Output of a DFT surrogate for known or invented materials

Q: What does ML-HSE06 hybrid DFT give for monoclinic BiBa$_6$As$_2$P (P2$_1$/c, no. 14)?
A: The predicted energy gap is 1.1 eV.

Q: What does ML-HSE06, on the structure from r2SCAN+U give for monoclinic Ti$_4$Ce$_2$La$_5$O$_{18}$ (P2$_1$/c, no. 14)?
A: The electronic part of the relative permittivity (ε$_{el}$) is 5.2.